Machine-learning estimates, not calculations

CuAu-type In0.5Ga0.5As, Mn(In)-Be(Ga) complex, an ordered alloy
functional: surrogate HSE06
remark: shallow levels aren't counted
charge-state transition level (-1/-2) referenced to the VBM: 0.45 eV

sinoite (Si2N2O), V(Si)-Zr(Si) complex
functional: ML-predicted HSE06
remark: shallow levels aren't counted
charge-state transition level (-3/-4) referenced to the VBM: 4.41 eV

m-HfO2, Be(Hf)-Ba(Hf) complex
functional: estimated HSE06
remark: shallow levels aren't counted
charge-state transition level (0/-2) referenced to the VBM: 1.44 eV

ZnO, Cr(i)-Ag(Zn) complex
functional: surrogate HSE06
remark: shallow levels aren't counted
charge-state transition level (+2/+1) referenced to the VBM: 0.92 eV

CaF2 (Fm-3m), interstitial O next to interstitial vanadium (V, which isn't a vacancy)
functional: ML-HSE06
remark: shallow levels aren't counted
charge-state transition level (+1/0) referenced to the VBM: 3.81 eV

2H-WS2 (P6_3/mmc), Li(W)-Be(W) complex
functional: surrogate HSE06
remark: shallow levels aren't counted
charge-state transition level (-1/-2) referenced to the VBM: 0.84 eV

diamond-cubic Ge (Fd-3m), N on Ge's site next to Pt on Ge's site
functional: estimated HSE06
remark: shallow levels aren't counted
charge-state transition level (+1/0) referenced to the VBM: 0.16 eV

GaN, N(i)-Y(Ga) complex
functional: ML-predicted HSE06
remark: shallow levels aren't counted
acceptor ionization energy (0/-1): 2.41 eV